Estimates, from a fitted model

Key facts about EuBr2
• ML-estimated room-temperature thermal conductivity: 0.76 W m⁻¹ K⁻¹

Key facts about CuCr0.87Sn1.13S4
• ML-estimated room-temperature thermal conductivity: 0.89 W m⁻¹ K⁻¹